- As2Te2S (space group C2/m, #12): ML-r2SCAN and r2SCAN+rVV10 ε_∞ 19
- Li4PbO4 (lithium orthoplumbate) (space group Cmcm, #63): ML-DFT (r2SCAN) ε_∞ 3.7
- In3Cu4DyO8 (space group R-3m, #166): ML-r2SCAN+U and HSE06 ε_∞ 4.4
- double perovskite MnCoLu2O6: ML-hybrid DFT (HSE06) ε_∞ 5.4